1. triclinic CuCa$_{2}$TeO$_{6}$ (P1): ML-r²SCAN estimated band gap E$_g$ 1.2 eV
2. amorphous Si56Sn44 oxide: ML-r2SCAN with HSE06's shift (remark: a learned potential made the glass; this method failed a lab check) estimated optical band gap (Tauc) 3.7 eV